Values estimated by a neural network.

compound & method & remark & work of separation W_sep [J m⁻²] \\
\hline
I4/mmm TaNi2(110) on R-3c TeO3(01-12) & ML-r2SCAN+rVV10 & this method failed a lab check & 4.90 \\